# Estimates from a network trained on simulations for materials that may not exist

ML-r²SCAN run on Zn2Ru7Sr3 in R-3m, No. 166 finished: minimum plasma energy ħω_p = 1.59 eV
ML-r²SCAN run on Rh3Pd2Cu2Zn7 in P4mm, No. 99 finished: minimum plasma energy ħω_p = 4.64 eV
ML-r²SCAN run on Ni4Pd3W in I4/mmm, No. 139 finished: minimum plasma energy ħω_p = 2.59 eV
ML-r²SCAN run on Ca2La2MgZnSi3Ni6 in P-4m2, No. 115 finished: minimum plasma energy ħω_p = 2.63 eV
ML-r²SCAN run on Ga5FeTi6 in C2/m, No. 12 finished: minimum plasma energy ħω_p = 1.72 eV
ML-r²SCAN run on Ti3RhIn in Cmcm finished: minimum plasma energy ħω_p = 1.86 eV
ML-r²SCAN run on FeGeP6 in C2/m, No. 12 finished: minimum plasma energy ħω_p = 0.76 eV
ML-r²SCAN run on RhNi3W in P2_1/m, No. 11 finished: minimum plasma energy ħω_p = 2.23 eV
ML-r²SCAN run on SnIn2Y4N in P-3m1, No. 164 finished: minimum plasma energy ħω_p = 2.09 eV
ML-r²SCAN run on ScMg4Se4 in P-6m2, No. 187 finished: minimum plasma energy ħω_p = 0.55 eV
ML-r²SCAN run on Ba2RuC2 in P-3m1 finished: minimum plasma energy ħω_p = 1.84 eV
ML-r²SCAN run on CaYPt2Ga2 in P-3m1 finished: minimum plasma energy ħω_p = 4.28 eV